Estimates, from a fitted model

ML-estimated bulk modulus [GPa]
cubic Ti7Pt3 (Im-3m): 179
La2Y5: 36.1
YZrMo2HO10: 112
Nb2Ga2C: 166
Ba2B2NiO6: 85
Ca2MnClO6: 70
hexagonal Nb0.25Ti0.75Ge1.97 (P6/mmm): 130
Re0.96Mn0.04O3: 196
LuO12: 18.1
Sr2PrNbO6: 130
YbSb2Pd2: 89
YCr2Au2S5: 66
Be2BaH6: 35.7
TaSb: 138
YbMn2Bi2: 39.2
O5SrZr2: 146